{"formula": "Al4O8Pb", "sg": "C2/m, no. 12", "xc": "ML-r²SCAN", "electronic permittivity": 3.45}
{"formula": "ordered InTe0.25Se0.75", "sg": "P63/mmc, no. 194", "xc": "ML-r2SCAN+rVV10", "energy of formation [eV per atom]": -0.59}